Ti<sub>2</sub>AgSn<sub>2</sub> [P4/mbm] / ML-r2SCAN+rVV10 / cell volume per atom 20 A^3/atom
LuFeSe<sub>3</sub> [Fm-3m] / ML-r2SCAN+rVV10 / optical absorption per unit volume of a small spherical particle in water between 400 and 700 nm 17 μm²/μm³
K<sub>2</sub>BeSiH<sub>4</sub>Se<sub>3</sub> [P-1] / ML-r2SCAN+SOC / band gap E<sub>g</sub> including spin-orbit coupling (r2SCAN) 3.3 eV
In<sub>2</sub>Sr [I4/mmm] / ML-r2SCAN meta-GGA / longitudinal elastic wave velocity (v<sub>l</sub>) 3.4 km s⁻¹
Ti4Rh4Au5 [I41/amd] / ML-r2SCAN meta-GGA / λ at the reflectance dip 563 nm
Rb3AcTa2O8 [P-3m1] / ML-r2SCAN+SOC / k-linear spin-splitting coefficient of the valence band 0.000 eV Å
SnGeTe2 [P63/m] / ML-r2SCAN+rVV10 / mean phonon frequency 97 cm⁻¹
BaCoWO6 [C2] / ML-r2SCAN+U shifted to the HSE06 gap / maximum theoretical PV efficiency for a 0.5-micrometer-thick absorber (direct absorption only) 4 %